Machine-learning estimates, not calculations

crystal, space group, case, functional, remark, acceptor ionization energy (0/-1) [eV]
α-aluminium oxide, R-3c, pair made of O-site Te and Al-site Ti, estimated hybrid DFT (HSE06), shallow levels aren't counted, 6.11